Machine-learning estimates, not calculations

A nearest-neighbor P$_\text{C}$–Cl$_\text{i}$ pair in 3C-carborundum [F$\bar{4}$3m, No. 216] was studied in ML-hybrid DFT (HSE06), where its E$_b$ for E$_F$ at the VBM (> 0 is attractive) equals -0.51 eV.

A nearest-neighbor Ti$_\text{Hf}$–W$_\text{Hf}$ pair in hafnium(IV) oxide [Pca2$_1$, No. 29] was studied in estimated hybrid DFT (HSE06) (remark: shallow levels aren't counted), where its ε(2+/+) − E$_v$ equals 3.1 eV.

Within ML-predicted DFT (r2SCAN), I diffusing interstitially in corundum aluminum(III) oxide (charge state -1) is found to have a migration barrier of 1.57 eV.